## triclinic NaBi(IO₃)₃(OH) (space group P-1, No. 2)
ML-DFT-r2SCAN results
hole density of states mass: 4.5 m_e

## triclinic B₁₂H₁₀Cl₂Br₂O₄Pd (space group P-1, No. 2)
ML-r2SCAN+rVV10 results
hole density of states mass: 7.8 m_e

## hexagonal CdSe (space group P6₃/m, No. 176)
ML-r2SCAN+rVV10 results
hole density of states mass: 1.41 m_e

## tetragonal ordered Zr₀.₂₅Ti₀.₇₅TcO₄ (space group I-4m2, No. 119)
ML-r2SCAN+U results
hole density of states mass: 4.6 m_e

## rhombohedral K₄Tl₃ScO₈ (space group R-3m, No. 166)
ML-DFT-r2SCAN results
hole density of states mass: 5.4 m_e

## orthorhombic Bi₂₄V₂O₄₁ (space group P222, No. 16)
ML-DFT-r2SCAN results
hole density of states mass: 3.47 m_e

## CsAuSe3 (space group C2/c)
ML-r2SCAN+rVV10 results
hole density of states mass: 2.16 m_e

## monoclinic Ca₃Ti₂Sn₄O₁₄ (space group C2/c, No. 15)
ML-r2SCAN+U results
hole density of states mass: 7.0 m_e

## trigonal BaZnSb₂Ru₂O₁₂ (space group P312, No. 149)
ML-DFT-r2SCAN results
hole density of states mass: 6.7 m_e

## monoclinic ordered ZnTe₀.₆Se₀.₄ (space group P2₁, No. 4)
ML-r2SCAN+rVV10 results
hole density of states mass: 1.10 m_e

## orthorhombic Rb₃AsO₄ (space group Pnma, No. 62)
ML-r2SCAN+rVV10 results
hole density of states mass: 12.3 m_e

## cubic BaSrBiInO₆ (space group F-43m, No. 216)
ML-r2SCAN+rVV10 results
hole density of states mass: 5.8 m_e

## NdSmAg2S4 (space group Pca21)
ML-DFT-r2SCAN results
hole density of states mass: 0.90 m_e

## triclinic ordered Na₀.₅Li₀.₅PaInCl₆ (space group P-1, No. 2)
ML-r2SCAN+rVV10 results
hole density of states mass: 19.3 m_e

## Li3CuHgAtI5 (space group P21)
ML-r2SCAN+rVV10 results
hole density of states mass: 3.52 m_e

## rhombohedral Ho₃GeO₆ (space group R-3, No. 148)
ML-DFT-r2SCAN results
hole density of states mass: 8.3 m_e

## hexagonal K₂S₂ (space group P-62m, No. 189)
ML-r2SCAN+rVV10 results
hole density of states mass: 4.1 m_e

## BeGa4P4Se (space group R3m)
ML-DFT-r2SCAN results
hole density of states mass: 1.20 m_e

## triclinic Cr₈S₂₁ (space group P-1, No. 2)
ML-r2SCAN+U results
hole density of states mass: 5.2 m_e

## trigonal AlGe₂Se (space group P-3m1, No. 164)
ML-r2SCAN+rVV10 results
hole density of states mass: 0.79 m_e

## trigonal As₄Pd₃Pt₃O₁₆ (space group P-3m1, No. 164)
ML-DFT-r2SCAN results
hole density of states mass: 6.7 m_e

## triclinic Na₃Sr₂ScO₆ (space group P-1, No. 2)
ML-DFT-r2SCAN results
hole density of states mass: 7.9 m_e

## Rb2LiInCl6 (space group R-3m)
ML-r2SCAN+rVV10 results
hole density of states mass: 5.7 m_e

## La3BiO6 (space group Cmc21)
ML-DFT-r2SCAN results
hole density of states mass: 5.4 m_e